{"formula": "hexagonal LaZn₅ (101̄0) on tetragonal Ga₂AsP (001) [zincblende (100)]", "xc": "ML-r2SCAN+rVV10 with HSE06 band edges", "remark": "this method failed a lab check", "electron barrier [eV]": 1.0}
{"formula": "Fm-3m Co2MnAl(111) on C2/m Ga4GeO8(20-1)", "xc": "ML-r2SCAN+rVV10 with HSE06 band edges", "remark": "this method failed a lab check", "electron barrier [eV]": 0.3}
{"formula": "P63/mmc Ti3SiC2(0001) on R-3m CaCN2(01-12)", "xc": "ML-r2SCAN+rVV10 with HSE06 band edges", "remark": "this method failed a lab check", "electron barrier [eV]": 1.3}
{"formula": "Pm-3m Ni3Ge(110) on P4mm PbTiO3(210)", "xc": "ML-r2SCAN+rVV10 with HSE06 band edges", "remark": "this method failed a lab check", "electron barrier [eV]": 0.9}
{"formula": "monoclinic CuAl (112̄) on ferroelectric orthorhombic ZrO₂ (110), lattice match 2", "xc": "ML-r2SCAN+rVV10 with HSE06 band edges", "remark": "this method failed a lab check", "electron barrier [eV]": 1.2}
{"formula": "Pm-3m FeCo(110) on Fm-3m Na2S(110), fit 3", "xc": "ML-r2SCAN+rVV10 with HSE06 band edges", "remark": "this method failed a lab check", "electron barrier [eV]": 0.3}
{"formula": "Im-3m Fe(111) on P4/nmm Bi2OS2(001)", "xc": "ML-r2SCAN+rVV10 with HSE06 band edges", "remark": "this method failed a lab check", "electron barrier [eV]": -0.4}
{"formula": "tetragonal Ti₅Se₄ (110) on cubic SrS (100)", "xc": "ML-r2SCAN+rVV10 with HSE06 band edges", "remark": "this method failed a lab check", "electron barrier [eV]": 0.9}
{"formula": "hexagonal Tm (0001) on cubic K₂O (111)", "xc": "ML-r2SCAN+rVV10 with HSE06 band edges", "remark": "this method failed a lab check; 4f levels left out", "electron barrier [eV]": 2.4}
{"formula": "cubic ScS (100) on monoclinic Ba₂ZnO₃ (001)", "xc": "ML-r2SCAN+rVV10 with HSE06 band edges", "remark": "this method failed a lab check", "electron barrier [eV]": 0.4}
{"formula": "cubic Fe (110) on β-ZrMo₂O₈ (001)", "xc": "ML-r2SCAN+rVV10 with HSE06 band edges", "remark": "this method failed a lab check", "electron barrier [eV]": 0.6}
{"formula": "orthorhombic CuTe (001) on tetragonal Pb₂ZrTiO₆ (110) [perovskite (100)]", "xc": "ML-r2SCAN+rVV10 with HSE06 band edges", "remark": "this method failed a lab check", "electron barrier [eV]": 2.6}
{"formula": "cubic HfN (100) on tetragonal FeGa₃ (111)", "xc": "ML-r2SCAN+rVV10 with HSE06 band edges", "remark": "this method failed a lab check", "electron barrier [eV]": 0.4}
{"formula": "trigonal Ti₂O (0001) on wurtzite-stannite Cu₂ZnSiS₄ (010)", "xc": "ML-r2SCAN+rVV10 with HSE06 band edges", "remark": "this method failed a lab check", "electron barrier [eV]": 1.4}
{"formula": "orthorhombic Nb₃B₄ (001) on tetragonal CaO₂ (001)", "xc": "ML-r2SCAN+rVV10 with HSE06 band edges", "remark": "this method failed a lab check", "electron barrier [eV]": 3.2}
{"formula": "tetragonal Ta₃B₂ (100) on cubic MgRh₂O₄ (110)", "xc": "ML-r2SCAN+rVV10 with HSE06 band edges", "remark": "this method failed a lab check", "electron barrier [eV]": 1.4}